| crystal | method | remark | result |
|---|---|---|---|
| Tm₀.₈Ta₀.₂O₁.₇ in contact with Ga₂AsSb | ML-r2SCAN with hybrid band edges | a learned potential made the glass; this method failed a lab check; 4f levels left out | conduction band offset of Tm₀.₈Ta₀.₂O₁.₇ with respect to Ga₂AsSb 2.46 eV |
| Al₀.₅Er₀.₅O₁.₀₉N₀.₂₇ in contact with 4H-SiC | ML-r2SCAN with hybrid band edges | a learned potential made the glass; this method failed a lab check; 4f levels left out | conduction band offset of Al₀.₅Er₀.₅O₁.₀₉N₀.₂₇ with respect to 4H-SiC 0.42 eV |
| B₀.₅La₀.₅O₀.₉₁N₀.₃₉ in contact with Ge | ML-r2SCAN with hybrid band edges | a learned potential made the glass; this method failed a lab check | conduction band offset of B₀.₅La₀.₅O₀.₉₁N₀.₃₉ with respect to Ge 2.68 eV |
| amorphous Mg0.5Ti0.5O1.29N0.14 on 4H-SiC | ML-r2SCAN with hybrid band edges | a learned potential made the glass; this method failed a lab check | conduction band offset of Mg₀.₅Ti₀.₅O₁.₂₉N₀.₁₄ with respect to 4H-SiC -0.34 eV |